| crystal | symmetry | functional | mean ε2 over 800–2500 nm (interband only, no Drude term) |
|---|---|---|---|
| MgSc5GaCo14Sn | Amm2 | ML-r2SCAN meta-GGA | 48.7 |